Q: What does ML-DFT-r2SCAN give for Rb3Hf3Sc2Cu3Se7S5 in R3?
A: The high-frequency dielectric constant is 7.08.